Surrogate-model predictions

hexagonal AuSn(10-11) grown on tetragonal NiF2(100) by ML-r²SCAN+rVV10 (remark: this method failed a lab check: work of separation) → work of separation 0.52 J/m²
P4/mmm TiAl(101) on Pnma LaBO3(011) by ML-r²SCAN+rVV10 (remark: this method failed a lab check: work of separation) → work of separation 1.03 J/m²
I4/mmm Sr2ZnN2(001) on I-42d CuAlSe2(110) by ML-r²SCAN+rVV10 → work of separation 0.93 J/m²
AgMg(110) in contact with YF3(111) by ML-r²SCAN+rVV10 (remark: this method failed a lab check: a work of adhesion's change between two substrates) → work of separation 0.73 J/m²